{"formula": "Te5V", "sg": "C2/m, No. 12", "xc": "ML-r²SCAN", "C44 [GPa]": 13.0}
{"formula": "BiNaSe3Sr", "sg": "C2/m, No. 12", "xc": "ML-r²SCAN", "C44 [GPa]": 24.2}
{"formula": "InPtRuTi", "sg": "F-43m, No. 216", "xc": "ML-r²SCAN", "C44 [GPa]": 97.5}
{"formula": "Ca5Sn7", "sg": "P-62m, No. 189", "xc": "ML-r²SCAN", "C44 [GPa]": 17.8}
{"formula": "CoMgMoO6", "sg": "P-31c, No. 163", "xc": "ML-r²SCAN+U", "C44 [GPa]": 57.7}
{"formula": "V3NiMn4", "sg": "P-3m1", "xc": "ML-r²SCAN", "C44 [GPa]": 75.3}
{"formula": "MnH3Cl", "sg": "R3", "xc": "ML-r²SCAN+U+rVV10", "C44 [GPa]": 12.7}
{"formula": "As4La2NbSc", "sg": "P2/m, No. 10", "xc": "ML-r²SCAN", "C44 [GPa]": 74.1}
{"formula": "Al28Ba8Fe3Zn", "sg": "P-3m1, No. 164", "xc": "ML-r²SCAN", "C44 [GPa]": 37.9}
{"formula": "B3Er8In4N11Ti9", "sg": "P-4m2, No. 115", "xc": "ML-r²SCAN", "C44 [GPa]": 88.0}
{"formula": "As3GaNp8Te4", "sg": "R-3m, No. 166", "xc": "ML-r²SCAN+rVV10", "C44 [GPa]": 51.3}
{"formula": "CaIr5PdRu4Sc", "sg": "P-3m1, No. 164", "xc": "ML-r²SCAN", "C44 [GPa]": 61.6}